Estimates for ideal, clean interfaces

Formula  Method  Work of separation [J/m²]
Mo₂GaC(101̄2)/Ag(110) interface  ML-r2SCAN+rVV10  2.16